Estimates from a network trained on simulations for possibly hypothetical materials (not calculations)

Calculations on CoGe4RhY2 (space group Amm2) with ML-r2SCAN yield an incompressibility of 113 GPa. With ML-r²SCAN+rVV10 with HSE06 band edges, we obtain for monolayer HfSe2 on IrTe2 (remark: this method failed a lab check) an n-type Schottky barrier of 0.30 eV. With ML-r²SCAN with HSE06 band edges, we obtain for ZrRh3 on AlGaN2(000-1) (remark: this method failed a lab check) an n-type Schottky barrier of 1.96 eV. Calculations on amorphous Pb92Si8 oxide with ML-r2SCAN (remark: a learned potential made the glass) yield an εs of 18.8. Calculations on the (001) surface of CuWO4 (space group P2/c) with ML-r2SCAN yield a surface energy σ of 0.73 J/m^2. With ML-r²SCAN+D3, we obtain for amorphous Ga–Ge–S (34 at.% Ga, 26 at.% Ge and 40 at.% S) (remark: a learned potential made the glass) a formation energy per atom (ΔEf) of -0.40 eV per atom. Calculations on monolayer MoSSe (S side down) supported on Sc(0001) with ML-r²SCAN+rVV10 with HSE06 band edges (remark: this method failed a lab check) yield an n-type Schottky barrier of 0.64 eV. With ML-r²SCAN with HSE06 band edges, we obtain for the interface between Hf2Cu and Ga2AsSb(001) (remark: this method failed a lab check) an n-type Schottky barrier of 0.00 eV. Calculations on amorphous Co–C–N–H (65 at.% Co, 17 at.% C, 9 at.% N and 9 at.% H, mass density 2.025 g cm⁻³) with ML-r2SCAN (remark: a learned potential made the glass) yield an εs of 13.9. With an ML model of a dielectric-dependent hybrid + SOC, we obtain for β-Al0.25Ga1.75O3/β-Ga2O3 on β-Al1.5In0.25Ga0.25O3(−201) (remark: this method failed a lab check) a ΔEv (β-Al0.25Ga1.75O3 relative to β-Ga2O3) of -0.04 eV. Calculations on P6/mmm SrAg5(10-10)/Fdd2 Au2O3(110) with ML-r²SCAN+rVV10 (remark: this method failed a lab check) yield a separation work of 3.88 J/m^2. Calculations on monolayer InSe supported on ZrSiS with ML-r²SCAN+rVV10 yield a work per unit area to rigidly separate the interface of 0.30 J/m^2. Calculations on amorphous scandium titanium oxide (Ti/(Sc+Ti) = 0.49) with ML-r2SCAN (remark: a learned potential made the glass) yield an εs of 25.5. Calculations on As and Zr on each other's sites in AsNi3S4Zr3 (space group I-4) (charge: 0) with ML-r2SCAN yield a formation energy of a close antisite pair of 3.33 eV. Calculations on Ba3Mn3Nd2O15Sm4 (space group I4/mcm) with ML-r²SCAN+U yield a modulus of elasticity in shear of 60 GPa. Calculations on ordered Sr0.5Ca0.5Sn3 (space group P4/mmm) with ML-r2SCAN yield an incompressibility of 45.6 GPa. Calculations on the GaMoSi (10-11) surface (space group P3212) with ML-r2SCAN yield a surface energy σ of 1.99 J/m^2. Calculations on amorphous BLaBiON (17.8 at.% B, 14.4 at.% La, 10.2 at.% Bi, 45.5 at.% O and 12.1 at.% N) with ML-r²SCAN with HSE06's shift (remark: a learned potential made the glass; this method failed a lab check) yield an estimated Tauc gap energy ET of 3.37 eV. Calculations on a nitrogen-on-selenium substitution (N_Se) in ordered CuIn0.5Ga0.5TeSe (space group C2) with ML-HSE06 (remark: further charges may be stable) yield an acceptor ionization energy (0/-) of 0.04 eV. With ML-r2SCAN, we obtain for MnPt2Sn (space group Pmn21) an estimated bandgap of 0.00 eV. Calculations on antisite phosphorus on the silicon sublattice (P_Si) in AgBP4Si2 (space group I-42m) with ML-HSE06 (remark: further charges may be stable) yield a (+/0) defect level above the top of the valence band of 0.67 eV. With ML-r2SCAN, we obtain for the amorphous SiO2/HfO2 interface modified by an oxide layer of 50 at.% Th and 50 at.% P on a cation basis (remark: a learned potential made the glass; this method failed a lab check; the HfO2 is largely crystalline) a threshold-voltage change (ΔVTH) of -0.422 V. Calculations on amorphous Si43In36Ge21 oxide with ML-r²SCAN+rVV10 (remark: a learned potential made the glass) yield a formation energy per atom (E_form) of -2.27 eV per atom. With ML-HSE06, we obtain for Ga2HfO5 (space group Pnma) a clamped-ion dielectric permittivity ε(∞) of 3.93. Calculations on As3Te3TiZr (space group R-3m) with ML-rev-vdW-DF2 yield an estimated bandgap of 0.00 eV. With ML-r2SCAN, we obtain for a-ZrO2 with a crystalline Al metal gate, with 4.5 O/nm² at the interface (remark: a learned potential made the glass; this method failed a lab check) an effective workfunction Φ_eff of 3.53 eV. Calculations on SrZr0.25Ti0.75O3/Ba0.5Sr0.5TiO3 on LaScO3(001) with an ML model of a dielectric-dependent hybrid + SOC (remark: this method failed a lab check) yield a ΔEv (SrZr0.25Ti0.75O3 relative to Ba0.5Sr0.5TiO3) of -0.23 eV. With ML-r2SCAN, we obtain for a neutral tin vacancy (V_Sn) in Ru7Sn6Zn4 (space group Im-3m) (Sn-rich limit) a defect formation energy of 2.59 eV. With ML-r²SCAN+rVV10, we obtain for Cs2HfSeTe2 (space group Cmcm) an electron effective mass m* of 0.63 m0. Calculations on SnGe2Mo3O12 (space group Ibam) with ML-r²SCAN+U yield an incompressibility of 180 GPa. With ML-DD-r²SCANH with spin-orbit coupling, we obtain for Ga8Mn9S20 (space group P3m1) an estimated bandgap of 1.63 eV. Calculations on Co2GaSnZr2 (space group P-43m) with ML-r2SCAN yield a plasma frequency of 2.26 eV.